Surrogate-model predictions

Within surrogate r2SCAN+rVV10, FeRh(100) [Pm3̄m] grown on ZrSi₂(021) [Cmcm] is found to have an ideal work of separation of 3.75 J/m².